Estimates, from a fitted model

Each compound, then its ML-estimated polycrystalline shear modulus [GPa]
Se3Y2: 25.8
InIr4Nd: 67
PZn: 49.2
Lu10Ni0.46Al3.54: 33.2
Mn2O: 63
Al2BaDy2O7: 96
SrCuNi2Cl8: 11.4
Zr2SiC0.37N0.63: 109
As2CrYb: 43.1
CMnNb2: 101
BaGe2Ir2: 49.0
Ca0.99Sr0.01CO3: 34.2
AsBa2CoO3Y: 43.0
Co3Pt2: 86
AlCMn2: 93
CS3Zn: 14.9
Im-3m Mn0.95Cr0.05: 77
MnCo2(TaO4)2·H2O: 58
Ga6P: 35.9
NaTlGe2O6: 38.7
H6MgO9SSi: 26.4
Eu2Hf2O7: 93
Sn0.3Pb0.7F2: 16.2
CdZn2: 31.5